We used a machine-learned model to estimate what the named method would give for every value below; these are not calculations or measurements. Some random noise has been added.

For the interfacial segregation energy (energy at the preferred interface site, taking the semiconductor interior as zero) for interstitial Al at the buried interface of GdSi2-covered Si(110) (remark: an idealized interface), the surrogate DFT (r2SCAN) value is -2.36 eV.
The surrogate hybrid DFT (HSE06) prediction for the binding energy of the complex (positive if bound) for neutral defects of the complex formed by a lanthanum-site vacancy and aluminum-site gallium in rhombohedral lanthanum aluminate (R-3c) is about 0.0 eV.
Surrogate r²SCAN+rVV10 relaxed separation energy per unit area for Au(001) in contact with V-terminated VB2(0001) (aluminium diboride type) across an interface containing 4.3 F atoms per square nanometre (remark: this method has passed no lab check, and failed one on pairs that react): 1.86 J m⁻².
When substitutional Bi next to substitutional Na (Bi$_{\mathrm{Ge}}$–Na$_{\mathrm{Ge}}$) in diamond-cubic Ge is treated with surrogate hybrid DFT (HSE06), the pair binding energy for neutral pair from neutral constituents (positive if bound) is 2.5 eV.
For a Ni interstitial paired with a vanadium interstitial in Cu2O (Pn-3m, #224), the surrogate hybrid DFT (HSE06) binding energy (positive if they attract) (between neutral defects) is 1.0 eV.
We report the surrogate hybrid DFT (HSE06) binding energy (positive if they attract) (between neutral defects) for a nearest-neighbor N$_{Te}$–C$_{Te}$ pair in zinc telluride as -0.3 eV.
Modelling the a-In0.8Nb0.2O1.7/Si(001) interface with the Bi-on-Si substitution (remark: an idealized interface; a learned potential made the glass) with surrogate DFT (r2SCAN), one finds that the minimum segregation energy (interface minus semiconductor interior, at the most favourable site) is about -1.2 eV.
The complex binding energy for neutral defects (> 0 is attractive) for Ga on Si's site next to Se on N's site in beta-Si3N4 (P63/m), according to surrogate hybrid DFT (HSE06), is 5.09 eV.
Property: binding energy of the complex (isolated defects minus complex) for neutral defects; system: a P–Mo defect pair (P_{Cd}–Moᵢ) in zinc-blende CdTe; surrogate hybrid DFT (HSE06) value: 3.2 eV.
The surrogate hybrid DFT (HSE06) number for the pair binding strength (energy by which the neutral pair lies below its separate neutral constituents) of a pair of adjacent defects in monolayer MoSe2 comprising an extra B atom on the monolayer and a single C atom replacing Se is 2.3 eV.
Property: E_b (positive means attraction) for neutral pair from neutral constituents; system: a complex of substitutional Sn and substitutional Ta in Ge; surrogate hybrid DFT (HSE06) value: 0.0 eV.
Estimated minimum segregation energy (interface minus semiconductor interior, at the most favourable site) for W at an interstitial site in the interfacial region of a-Ti0.8Si0.2O2/SiGe(001) (remark: an idealized interface; a learned potential made the glass) (surrogate DFT (r2SCAN)): -0.7 eV.
